Approximate values: calculated results with some random noise added.

In the approximate HSE description of Ta diffusing interstitially in β-Ga2O3 (C2/m, 3+ charge state) (remark: In r2SCAN a form with the displaced host atom further from the guest, or the host further rearranged, lies up to 0.5 eV below the lowest compact form), the barrier to migration in the [0 0 1] direction is 1.07 eV.
Next is S diffusing interstitially in zinc blende AlAs (F-43m, neutral charge state), where approximate HSE puts the Em (3D) at about 1.18 eV.
In this work, the interfacial segregation energy relative to bulk GaAs for O as an interstitial at the interface of GaAs on Ge(001) (1.55×10¹⁴ per cm²) (remark: a nearly equal site gives another shift) at the approximate HSE level is -0.5 eV.
Q: What is the approximate r²SCAN solute segregation energy at the strongest trapping site for a solid solution of antimony in iridium at a temperature of 750 K? A: about -1.2 eV.
The approximate r²SCAN result for the ΔE_seg (bulk Ge → interface) of interstitial Cl at the Ge/Si(001) interface (impurity sheet density 0.84×10¹⁴ cm⁻²) (remark: another sort of site lies lower) is -0.27 eV.
For Ti migration by the interstitial mechanism in ZrO2 (P21/c, monoclinic, charge +4), the approximate r²SCAN barrier to migration in the [1 0 1] direction is 2.19 eV.
